Estimates, from a fitted model

For each compound: ML-estimated highest phonon frequency [cm⁻¹]; ML-estimated volume per atom [Å³ per atom]; ML-estimated thermal conductivity λ [W/(m K)]; ML-estimated characteristic Debye temperature [kelvins]
Gd0.99Eu0.01H3O3 = 3500 8.95 3.16 390
IrCd5B2O10 = 1200 11.91 2.64 320
AgSnNO = 770 14.45 4.76 280
Hf3C4 = 820 12.15 22.4 530
SmMgO3 = 650 11.74 4.56 510
Cu3Te4 = 200 23.5 8.4 190
RhO = 460 10.85 34.1 390
K1.51Ti2.49Fe0.88O8 = 860 13.13 2.24 480
K0.08Tl0.92Cl = 100 30.8 0.407 130
K2RhC2 = 1900 23.6 3.37 250
InSiTe = 410 28.7 5.8 200
RuBr2.7I0.3 (Pmmn) = 280 27.9 1.19 140
Li2SiF6 = 770 10.10 3.92 470
Mo2H2O3 = 1800 9.22 13.3 460
SmSbO4 = 750 13.16 5.2 430
Hf2P4H2O15 = 2000 12.77 3.54 410